Estimates, from a fitted model

Columns: ML-estimated Debye temperature Θ_D [kelvin]; ML-estimated polycrystalline bulk modulus [GPa]; ML-estimated enthalpy of formation [eV/atom]; ML-estimated linear thermal expansion coefficient [×10⁻⁶ K⁻¹]
ZrSnGe2 is 331, 98, -0.50, 12
Sr$_3$Rb$_5$ is 78.9, 4.28, 0.03, 50
BaV$_2$PbO$_8$ [#164] is 287, 52, -2.3, 9
Gd$_{0.1}$Lu$_{0.9}$ is 180, 48.1, -0.12, 10
Ge$_{0.04}$In$_{0.96}$ is 126, 41.8, -0.03, 28
Ga$_4$Cu$_{12}$S$_{13}$ is 298, 78, -0.53, 12
YMgBi is 242, 53, -0.67, 15
Cs$_3$Eu$_2$I$_2$Br$_5$ is 120, 14.7, -2.1, 29
Ti$_2$AlC$_{0.57}$N$_{0.43}$ is 728, 154, -0.9, 8
Hf(NiSe)$_2$ is 246, 74, -0.8, 13
Ni$_3$PdC is 336, 206, -0.02, 11
CoGe$_8$Lu$_2$ is 304, 96, -0.42, 13
CaIn2Ga2 is 218, 49.6, -0.34, 20
GdCdZn is 222, 58, -0.41, 17
Li$_2$Pt$_3$Sb [#212] is 210, 138, -0.61, 14
CeSiPd2 is 217, 101, -0.9, 13
SrCu$_2$N$_2$ is 357, 98, -0.23, 14
H$_3$AlSN is 359, 17.2, -0.65, 16
Fe$_{1.9}$In$_{0.1}$SiO$_4$ is 506, 142, -2.2, 8
TiZrTaN$_3$ is 598, 290, -1.6, 8
HoNi2SnP is 319, 124, -0.8, 12
ZnCuAs2 is 276, 73, -0.16, 10
Sb$_2$As$_{13}$P$_4$ is 240, 39.4, 0.00, 12
Bi$_{1.6278}$Sn$_{0.2873}$Pb$_{0.106}$Te$_{2.979}$ is 153, 35.8, -0.21, 16